ML estimates for real and hypothetical materials

## BiRhTi in F4̄3m
ML-DFT (r2SCAN) results
shear modulus: 45.6 GPa

## PrPt₂ (110) [Fd3̄m]/SnO₂ (100) [P4₂/mnm] interface
ML-r²SCAN+rVV10 results
remark: this method failed a lab check
work of separation: 2.60 J/m²